Properties predicted by machine learning for real and hypothetical materials (not calculations).

## SrS3 (P-421m), Cl on S's site, in the growth that favours it most
ML-r2SCAN with HSE06 band edges results
remark: further charges may be stable
formation energy at the VBM for charge state +1: 0.47 eV

## VN2S6 (P1)
ML-r2SCAN+rVV10 and HSE06 results
maximum thin-film energy harvesting figure of merit: 1.06 GPa